Surrogate-model predictions

{"compound": "SrMg(110)/TaMoN(001) interface", "method": "ML-predicted r²SCAN+rVV10", "W_sep [J/m^2]": 1.51}